Estimates for ideal, clean interfaces

Formula	Theory	Remark	Work of separation [J/m²]
cubic VN(100)/orthorhombic Mg2SiO4(101) junction	surrogate r2SCAN+rVV10	this method failed a lab check: work of separation	1.3
B1 MgO(100)/tetragonal CaO2(001) junction	surrogate r2SCAN+rVV10	-	0.5
R-3m B13C2(01-12) on Fm-3m CaF2(110)	surrogate r2SCAN+rVV10	this method failed a lab check: work of separation	1.28
body-centered cubic Ta(110)/orthorhombic Ca2Si(100) junction	surrogate r2SCAN+rVV10	this method failed a lab check: work of separation	1.67
full-Heusler Co2FeAl(110)/cubic FeNi3(110) junction	surrogate r2SCAN+rVV10	-	4.2
Ca(111) on MgWO4(−111) (wolframite structure)	surrogate r2SCAN+rVV10	this method failed a lab check: a work of adhesion's change between two substrates	1.74
face-centered cubic Al(111)/B32 LiGa(110) junction	surrogate r2SCAN+rVV10	-	1.29
trigonal ZrTe2(0001)/AlB2-type ThNi2(10-11) junction	surrogate r2SCAN+rVV10	-	1.32
tetragonal CuAu(001)/orthorhombic Ca2Ge(001) junction	surrogate r2SCAN+rVV10	this method failed a lab check: work of separation	2.29
cubic NiAl(110)/β-Co(100) junction	surrogate r2SCAN+rVV10	-	3.73
Pbam Bi2Al4O9(001) on P-43m Cu3TaSe4(100)	surrogate r2SCAN+rVV10	-	0.61
Pm-3m HfIr3(110) on Fm-3m Ag(110)	surrogate r2SCAN+rVV10	-	3.74
cubic YB6(111)/hexagonal LaCu2(0001) junction	surrogate r2SCAN+rVV10	-	2.21
TiAl-ended Ti3AlN(001)/Ag(001) interface	surrogate r2SCAN+rVV10	this method has passed no lab check, and failed one on pairs that react	2.32
orthorhombic Sb2S3(100)/orthorhombic Sr2Nb2O7(010) junction	surrogate r2SCAN+rVV10	-	0.32
I4/mcm Hf2Si(001) on P-3m1 Ag2F(10-10)	surrogate r2SCAN+rVV10	-	3.88